Surrogate-model predictions

## 3C-SiC, gold substituting for carbon next to nitrogen in place of one carbon atom
ML-HSE06 results
binding energy (positive if they attract) (Fermi level at mid-gap): 0.68 eV

## HfO2, Fe on interstitial sites with charge 0, monoclinic
ML-predicted r2SCAN results
activation energy for migration: 2.32 eV

## wurtzite GaN, Mn on Ga's site next to interstitial Co
ML-HSE06 results
binding energy of the complex formed via Mn_Ga(-1) + Co_i(+1) → Mn_Ga–Co_i(0): 0.98 eV